A sulfur antisite on the arsenic site (S_As) in CdGaAsS [#160] (in the growth limit that most favours this defect) was studied in ML-r2SCAN with HSE06 band edges (remark: further charges may be stable), where its formation energy at the VBM for charge state +1 equals -0.54 eV. A germanium antisite on the nitrogen site (Ge_N) in Ca2GaGeN [#11] (in the growth limit that most favours this defect) was studied in ML-r2SCAN+rVV10 with HSE06 band edges (remark: further charges may be stable), where its formation energy at the VBM for charge state +1 equals 2.77 eV. Hydrogen in an interstitial position (H_i) in Sr2MgAl2As4 [#12] (in the growth limit that most favours this defect) was studied in ML-r2SCAN+rVV10 with HSE06 band edges (remark: further charges may be stable), where its formation energy at the VBM for charge state +1 equals 0.92 eV. Within ML-r2SCAN+rVV10 with HSE06 band edges, substitutional silicon on the aluminum site (Si_Al) in Sm3NiAlS7 [#173] (in the growth limit that most favours this defect) (remark: further charges may be stable) is found to have a formation energy at the VBM for charge state +1 of -1.29 eV. Within ML-r2SCAN with HSE06 band edges, hydrogen in an interstitial position (H_i) in Ba2Ti3O8 [#12] (in the growth limit that most favours this defect) (remark: further charges may be stable) is found to have a formation energy at the VBM for charge state +1 of -2.28 eV. V on W's site in WMoS4 [P-6m2] (in the growth that favours it most) was studied in ML-r2SCAN+rVV10 with HSE06 band edges (remark: further charges may be stable), where its formation energy at the VBM for charge state +1 equals 1.00 eV. Within ML-r2SCAN with HSE06 band edges, substitutional yttrium on the silver site (Y_Ag) in Rb2Ag4S3 [#12] (in the growth limit that most favours this defect) (remark: further charges may be stable) is found to have a formation energy at the VBM for charge state +1 of 1.97 eV. Substitutional gold on the beryllium site (Au_Be) in Zn3BeSe4 [#215] (in the growth limit that most favours this defect) was studied in ML-r2SCAN with HSE06 band edges (remark: further charges may be stable), where its formation energy at the VBM for charge state +1 equals 0.62 eV.